Machine-learning estimates, not calculations

[surrogate HSE06] zincblende InP (space group No. 216), nitrogen–vacancy complex (N_i–V_In): binding energy of the complex (Fermi level at the conduction band minimum, energy cost of separating the pair) = 0.82 eV
[estimated HSE06] 4H-SiC, copper–aluminum complex (Cu_Si–Al_Si): binding energy of the complex ((Al_Si–Cu_Si)^0 from Al_Si^0 + Cu_Si^0, energy cost of separating the pair) = 0.25 eV
[ML-predicted HSE06] w-AlN, chromium–potassium complex (Cr_i–K_Al): binding energy of the complex ((K_Al–Cr_i)^2- from K_Al^2- + Cr_i^0, energy cost of separating the pair) = 0.57 eV
[surrogate HSE06] monoclinic HfO2 (space group No. 14), chromium–titanium complex (Cr_i–Ti_Hf): binding energy of the complex ((Ti_Hf–Cr_i)^3+ from Ti_Hf^0 + Cr_i^3+, energy cost of separating the pair) = 0.45 eV
[estimated HSE06] zinc-blende GaSb (space group F-43m), Ga on Sb's site next to In on Ga's site: binding energy of the complex ((Ga_Sb–In_Ga)^2- from Ga_Sb^2- + In_Ga^0, energy cost of separating the pair) = 0.13 eV
[ML-estimated HSE06] sinoite (Si2N2O), nitrogen–lithium complex (N_O–Li_Si): binding energy of the complex ((Li_Si–N_O)^4- from Li_Si^3- + N_O^-, energy cost of separating the pair) = -2.15 eV
[ML-predicted HSE06] wurtzite GaN, interstitial vanadium next to lithium on the gallium site: binding energy of the complex ((Li_Ga–vanadium_i)^0 from Li_Ga^2- + vanadium_i^2+, energy cost of separating the pair) = 3.19 eV
[ML-predicted HSE06] sapphire (Al2O3), vacancy–selenium complex (V_Al–Se_O): binding energy of the complex ((Se_O–V_Al)^2+ from Se_O^2+ + V_Al^0, energy cost of separating the pair) = 6.08 eV
[estimated HSE06] zinc-blende CdTe (space group F-43m), N on Te's site next to interstitial C: binding energy of the complex (Fermi level at the valence band maximum, energy cost of separating the pair) = 2.02 eV
[ML-predicted HSE06] beta-Ga2O3 (space group No. 12), tungsten–selenium complex (W_Ga–Se_O): binding energy of the complex (Fermi level at the host's own trapped hole's level, energy cost of separating the pair) = -2.45 eV
[ML-predicted HSE06] monoclinic ordered Hf0.5Zr0.5O2 (space group No. 7), yttrium–barium complex (Y_Hf–Ba_Hf), an ordered alloy: binding energy of the complex (Fermi level at the conduction band minimum, energy cost of separating the pair) = -0.27 eV
[estimated HSE06] CuAu-I ordered InGaAs2 (space group P-4m2), Be on Ga's site next to interstitial Cu, an ordered alloy: binding energy of the complex (Fermi level at the conduction band minimum, energy cost of separating the pair) = 0.48 eV